# ML estimates for known or invented materials

* Au(111) bonded to Li3PO4(010): ML-r²SCAN+rVV10 with HSE06 band edges Ec − EF at the interface 5.16 eV
* LaAlxSc1−xO3 (x = 0.25)/KxNa1−xNbO3 (x = 0.5) heterostructure, pseudomorphic on LaInO3(001): an ML model of a dielectric-dependent hybrid + spin-orbit coupling (remark: this method failed a lab check) valence band offset Ev(LaAl0.25Sc0.75O3) − Ev(K0.5Na0.5NbO3) -0.30 eV
* PdSe2 monolayer on a Rh(111) electrode: ML-r²SCAN+rVV10 with HSE06 band edges (remark: this method failed a lab check) Ec − EF at the interface 1.02 eV
* β-AlInxGa1−xO3 (x = 0.25)/β-(ScxIn1−x)2O3 (x = 0.625) heterostructure, pseudomorphic on β-Ga2O3(001): an ML model of a dielectric-dependent hybrid + spin-orbit coupling (remark: this method failed a lab check) valence band offset Ev(β-AlIn0.25Ga0.75O3) − Ev(β-Sc1.25In0.75O3) -0.32 eV
* MoGaO4 (P21/c): ML-r²SCAN+U G-modulus 110 GPa
* ZrCu5/BeTe(110) Schottky junction: ML-r2SCAN interface energy 0.60 J/m²
* ZnRb2Cs2P2 (R-3m): ML-HSE06 estimated Eg 1.41 eV
* ZnAl2O6·6H2O (P-1): ML-HSE06 estimated Eg 6.22 eV
* LiAt (lithium astatide) (Fm-3m): ML-r2SCAN G-modulus 12.3 GPa
* Zn3Sr3Si (C2/m), (111) surface: ML-RPBE E_ads(O) from RPBE -1.87 eV
* amorphous Zr0.06Se0.94: ML-r²SCAN with HSE06's shift (remark: a learned potential made the glass; this method failed a lab check) estimated band gap energy by the Tauc method 1.42 eV
* C2H6FeO6 (C2), (100) surface, from the bulk band edges: ML-HSE06 IP 5.13 eV